Estimates only: a machine-learned model predicted what each named method would give, and no value below is a calculation or measurement. Some random noise has been added.

The ML-HSE06 value of the association energy for neutral defects (isolated defects minus complex) for a substitutional Te impurity at the O site neighboring an Ag interstitial defect in bromellite (beryllium oxide) is 0.8 eV.
For the binding energy (positive if they attract) (between neutral defects) of Mo_i-N_O in cuprite cuprous oxide, ML-HSE06 yields 2.1 eV.
The value we adopt for the ML-HSE06 association energy for neutral defects (positive if bound) of the (Ba<sub>B</sub> + O<sub>N</sub>) complex in c-boron nitride is 5.39 eV.
In ML-HSE06, the binding energy (positive if they attract) (between neutral defects) associated with an interstitial aluminum atom paired with an interstitial ruthenium atom in cubic BAs (F-43m) is 0.9 eV.
Next is a nearest-neighbor P_Y–Znᵢ pair in C-type Y₂O₃, where ML-HSE06 puts the binding energy (positive if they attract) (between neutral defects) at about 3.0 eV.
Result for the complex formed by Re substituting for B and Nb in an interstitial position in zinc-blende boron arsenide, ML-HSE06 level, pairing energy (positive means attraction) for neutral pair from neutral constituents: about 1.0 eV.
Based on ML-HSE06, the pairing energy for neutral defects (positive if bound) for a F_O-Si_O pair in α-quartz germanium oxide (P3₁21) is estimated at about 2.4 eV.
Q: What is the ML-HSE06 binding energy (positive if they attract) (between neutral defects) for a pair made of Cd incorporated on the Si sublattice and a Si monovacancy (CdSi–VSi) in 3C-carborundum? A: 0.6 eV.
Method: ML-HSE06; property: binding energy (neutral pair from neutral constituents, > 0 is attractive); structure: S on C's site next to interstitial Ta in 3C-SiC (F-43m); value: -0.10 eV.
For the binding energy (positive if they attract) (between neutral defects) for the nitrogen-nickel pair (N_O–Ni_Sc) in cubic scandia (Ia-3), the ML-HSE06 value is 0.4 eV.
In this work, the binding energy (positive if they attract) (between neutral defects) for an Y–Zr defect pair (Y_Ga–Zr_i) in monoclinic gallium oxide at the ML-HSE06 level is 0.27 eV.
Turning to Cl on C's site next to Sn on Si's site in 4H-SiC (P63mc), the ML-HSE06 binding energy of the complex (energy cost of separating the pair) for neutral pair from neutral constituents amounts to about 1.0 eV.
Using ML-HSE06, we find that the pair stabilization energy (energy saved by combining two neutral defects into a neutral complex) for the Ru adatom and a single S vacancy in adjacent positions in the 1L-MoS2 lattice is about 3.0 eV.
When an O–Pd defect pair (O_i–Pd_i) in monoclinic gallium oxide is treated with ML-HSE06, the pair binding energy (neutral pair from neutral constituents, energy cost of separating the pair) is 2.3 eV.
In the case of the (Li_i + Sc_i) complex in alpha-aluminum oxide, the E_bind (neutral pair from neutral constituents, energy cost of separating the pair) from ML-HSE06 is -0.7 eV.
Result for the C(i)–Pd(i) complex in rhombohedral perovskite LaAlO3, ML-HSE06 level, binding energy E_b (neutral pair from neutral constituents, > 0 is attractive): 3.6 eV.
For the binding energy E$_{b}$ (> 0 is attractive) for neutral pair from neutral constituents for the scandium–vacancy complex ($\mathrm{Sc_{i}}$–$\mathrm{V_{S}}$) in zinc blende ZnS, the ML-HSE06 value is 2.69 eV.
For a vacancy of Ce next to Cl on O's site in ceria (CeO2) (Fm-3m), ML-HSE06 gives the binding energy (positive if they attract) (between neutral defects) as about 3.5 eV.
